Properties predicted by machine learning for possibly hypothetical materials (not first-principles results)

Calculations on C11H17Cl2InF4OS in P-1, no. 2 with ML-HSE06 yield an estimated band-gap energy of 5.1 eV.
With ML-r²SCAN, we obtain for OsRu on amorphous Al2O3 (remark: a learned potential made the glass; this method failed a lab check) an EWF of 4.6 eV.